Estimated by a model fitted to DFT

| Formula | System | Method | Result |
|---|---|---|---|
| 4H-silicon carbide | complex of a substitutional W impurity at the C site and a substitutional Ge impurity at the Si site | ML-estimated HSE | binding energy of the complex (energy cost of separating the pair) for (Ge_Si–W_C)• formed from Ge_Si× + W_C• 0.13 eV |
| m-hafnia | complex of a substitutional Sc impurity at the Hf site and a substitutional B impurity at the Hf site | ML-HSE | binding energy of the complex (energy cost of separating the pair) for Fermi level at the conduction band minimum -0.39 eV |